Surrogate-model predictions for known or invented materials (not simulated directly):

* ordered Ti0.5Zr0.5O2 (space group Cmmm, orthorhombic), interstitial Zr: ML-r2SCAN with HSE06 band edges (remark: further charges may be stable) transition level above valence band (0/-1) 3.49 eV